ML estimates for possibly hypothetical materials (not calculations)

[an ML model of the study of a defect (r²SCAN+rVV10, against HSE06's band edges)] Bi2OS2 [P4/nmm], interstitial Cl (remark: further charges may be stable): defect's formation energy in mid-gap, under the growth that favours it = 2.4 eV
[an ML model of the study of a defect (r²SCAN+rVV10, against HSE06's band edges)] orthorhombic Ca₂ThTe₄ [Cmmm], H at an interstitial site (remark: further charges may be stable): defect's formation energy in mid-gap, under the growth that favours it = 1.7 eV
[an ML model of the study of a defect (r²SCAN, against HSE06's band edges)] SrO [F-43m], S on O's site (remark: further charges may be stable): defect's formation energy in mid-gap, under the growth that favours it = 1.0 eV
[ML-r²SCAN with HSE06 band edges] tetragonal MgAs₄ [P4₁2₁2], Cu at an interstitial site, in the growth regime where the defect forms most readily (remark: further charges may be stable): formation energy with Fermi level in mid gap = 1.0 eV